# Estimates from a network trained on simulations for known or invented materials (not simulated directly)

crystal, theory, electron barrier height [eV]
film of Ga(010) on V2O5(001) (shcherbinaite structure), ML-r2SCAN+rVV10 with HSE06 band edges, 0.37
film of RuAl(110) on YPO4(100) (zircon structure), ML-r2SCAN+rVV10 with HSE06 band edges, 3.57
Ru(0001) on MgF2(101) (rutile structure), ML-r2SCAN+rVV10 with HSE06 band edges, 3.40
film of Pt3Sn(111) on ZrSiO4(101) (zircon structure), ML-r2SCAN+rVV10 with HSE06 band edges, 3.47
film of Au(001) on MgTiO3(0001) (ilmenite structure), ML-r2SCAN+rVV10 with HSE06 band edges, 3.06
film of Ni(001) on BaWO4(101) (scheelite structure), ML-r2SCAN+rVV10 with HSE06 band edges, 2.21
film of Na(110) on In2O3(110) (bixbyite structure), ML-r2SCAN+rVV10 with HSE06 band edges, -0.54
Ti(0001) on TiO2(110) (rutile structure), ML-r2SCAN+rVV10 with HSE06 band edges, 0.26
film of Ti(0001) on Si3N4(10−10) (β-silicon nitride structure), ML-r2SCAN+rVV10 with HSE06 band edges, 2.86
film of Pb(111) on WO3(001) (monoclinic tungsten trioxide structure), ML-r2SCAN+rVV10 with HSE06 band edges, 0.28
film of Ir(001) on YOF(0001) (rhombohedral oxyfluoride structure), ML-r2SCAN+rVV10 with HSE06 band edges, 4.03
film of Ga(010) on LiF(110) (rock salt structure), ML-r2SCAN+rVV10 with HSE06 band edges, 5.98